Machine-learning estimates (not simulated directly)

When Ba3Sb8S15 (#15) is calculated with ML-r2SCAN+rVV10, averaged at 300 K, the mean hole mass is 2.48 mₑ.